| compound | symmetry | functional | K [GPa] |
|---|---|---|---|
| Ca2ZrGa2 | C2/m | ML-DFT (r2SCAN) | 48 |